Output of a DFT surrogate for real and hypothetical materials (not first-principles results):

ML-r2SCAN+rVV10 gives triclinic HgPSe2S (space group No. 2) a hole eff. mass of 0.95 m₀.
ML-HSE06 with spin-orbit coupling where it matters, averaged at 300 K predicts that monoclinic BaP2 (space group No. 14) has an average hole effective mass (HSE06) of 0.89 m₀.